These calculated values have been blurred a little, so none is exact

Crystal & Space group & Case & Functional & Remark & Result \\
\hline
h-BN & P63/mmc & boron substituting for nitrogen next to a missing nitrogen atom & approximate HSE06 & - & +1/0 level below the conduction band minimum 3.65 eV \\
monoclinic HfO2 & - & single Si atom replacing Hf and Si substituting for Hf on neighbouring sites & approximate HSE06 & - & +1/0 level below the conduction band minimum 4.66 eV \\
α-Al2O3 & - & Hf on Al's site next to a vacancy of O & approximate HSE06 & - & transition level below conduction band (0/-1) 1.29 eV \\
HfZrO4 & Pc & W_Hf-V_Zr pair, an ordered alloy & approximate HSE06 & the host may rearrange around W_Hf–v_Zr(+1); a level of W_Hf–v_Zr may be missing & E_C − ε(+1/0) 4.75 eV \\